CdIn$_2$GeAs$_4$ (I$\bar{4}$2m), antimony incorporated on the germanium sublattice by ML-r2SCAN+rVV10 with HSE06 band edges (remark: further charges may be stable) -> (0/+) donor level below the conduction band 0.00 eV
RbBaAs (F$\bar{4}$3m), native arsenic interstitial by ML-hybrid DFT (HSE06) (remark: further charges may be stable) -> (0/+) donor level below the conduction band 0.88 eV
Cd$_4$O(AsO$_4$)$_2$ (P2$_1$/c), cadmium antisite on the arsenic site by ML-r2SCAN with HSE06 band edges (remark: further charges may be stable) -> (0/+) donor level below the conduction band 2.18 eV
AgCrZrS$_4$ (P2), silver antisite on the sulfur site by ML-r2SCAN+rVV10 with HSE06 band edges (remark: further charges may be stable) -> (0/+) donor level below the conduction band 0.52 eV
Sc4AlN5 (I4/m), Ti on Al's site by ML-hybrid DFT (HSE06) (remark: further charges may be stable) -> (0/+) donor level below the conduction band 0.00 eV
SrLuAlO$_4$ (Cmcm), lanthanum incorporated on the strontium sublattice by ML-hybrid DFT (HSE06) (remark: further charges may be stable) -> (0/+) donor level below the conduction band 0.18 eV
Mg$_2$ZnO$_3$ (Cmc2$_1$), nitrogen incorporated on the oxygen sublattice by ML-r2SCAN with HSE06 band edges (remark: further charges may be stable) -> (0/+) donor level below the conduction band 3.41 eV
Na$_2$Er$_2$NiS$_5$ (P2$_1$), hydrogen interstitial defect by ML-r2SCAN+rVV10 with HSE06 band edges (remark: further charges may be stable; 4f levels left out) -> (0/+) donor level below the conduction band 0.96 eV